Surrogate-model predictions

Formula & Method & Remark & Ideal work of separation (W_sep) [J/m^2] \\
\hline
P63/mmc Sm(0001) on Pm-3m LaCd(111) & ML-r2SCAN+rVV10 & - & 1.82 \\
AlB2-type ytterbium disilicide (10-11) with a hexagonal Ti2AlC(0001) overlayer & ML-r2SCAN+rVV10 & - & 3.52 \\
trigonal calcium metaantimonate (10-11) with a tetragonal TiAlN2(001) [rock salt (100)] overlayer & ML-r2SCAN+rVV10 & this method failed a lab check: work of separation & 2.76 \\
P21/c Co2Al9(101) on Fm-3m HgPo(110) & ML-r2SCAN+rVV10 & - & 1.88 \\
monoclinic hafnium oxide (10-1) with a trigonal silicon ditelluride (0001) overlayer & ML-r2SCAN+rVV10 & this method failed a lab check: work of separation & 0.45 \\
AlB2-type ytterbium disilicide (11-20) with a cubic titanium nitride (100) overlayer & ML-r2SCAN+rVV10 & - & 1.13 \\
Pm-3m YZn(111) on Pm-3n V3Ge(111) & ML-r2SCAN+rVV10 & - & 3.23 \\
cubic iron(111) with a hexagonal Pt2Si3(0001) overlayer & ML-r2SCAN+rVV10 & - & 4.75 \\
rhombohedral RbTmS2(10-14) with a WC-type molybdenum phosphide (10-11) overlayer & ML-r2SCAN+rVV10 & this method failed a lab check: work of separation & 1.24 \\
rhombohedral CaSnF6(01-12) with a perovskite potassium magnesium hydride (110) overlayer & ML-r2SCAN+rVV10 & - & 1.03 \\
Im-3m V(110) on I4122 CdAs2(100) & ML-r2SCAN+rVV10 & this method failed a lab check: work of separation & 2.98 \\
Pnma SnS(100) on R-3m KErS2(0001) & ML-r2SCAN+rVV10 & - & 0.27 \\